crystal; space group; case; method; remark; result
rhombohedral CrF6Te (10-14); R-3, rhombohedral; from the bulk band edges; ML-r2SCAN+U; -; E_vac − E_VBM 6.86 eV
monoclinic Al3B3Mg6Nb3Si2; P2/m, monoclinic; -; ML-r²SCAN; -; plasma energy 3.55 eV
orthorhombic Sc6Pt5Ag intermetallic; Immm, orthorhombic; neutral missing Sc atom, Sc-rich growth conditions; ML-r²SCAN; -; energy of formation 2.12 eV
monoclinic niobium iron phosphide (Nb2Fe3P2); C2/m, monoclinic; -; ML-r²SCAN; -; plasma energy 2.28 eV
ZrNi on top of AlGaAs2(001); -; -; ML-r2SCAN with HSE06 band edges; this method failed a lab check; n-SBH 0.75 eV
Cd2Si3Ge2O12; P-1; -; ML-r²SCAN; -; electronic contribution to the dielectric constant 3.24
CuZn2FeO4; P-3m1; -; ML-r²SCAN; -; electronic dielectric permittivity εel (r2SCAN meta-GGA) 6.30
trigonal Ag9Sn3IrRu2 intermetallic; P3_121, trigonal; -; ML-r2SCAN, quasi-harmonic to first order; -; average linear CTE at 300 K (r2SCAN) 15.7 ×10⁻⁶ K⁻¹
Tb3AgSiS7; P63; -; ML-HSE06; -; electronic contribution to the dielectric constant 6.52
orthorhombic Ba2Ca4HfMn2O15Zn3; Cmc2_1, orthorhombic; -; ML-HSE06; -; electronic contribution to the dielectric constant 4.36
orthorhombic Ru2Si3; -; Mg replacing Si, under the most favorable growth conditions for the defect; ML-r2SCAN with HSE06 band edges; further charges may be stable; formation energy with the Fermi level at midgap 1.32 eV
tetragonal yttrium ruthenium oxide (Y2RuO7); P4/mbm, tetragonal; -; ML-r²SCAN; without LO-TO splitting; highest phonon wavenumber at q = 0 (without LO–TO splitting) 875 cm⁻¹